A fitted model's guesses for possibly hypothetical materials:

1. YCu3Ir3Se18I15 [C2/c]: ML-r2SCAN+rVV10 (remark: without LO-TO splitting) highest zone-center phonon frequency 269 cm-1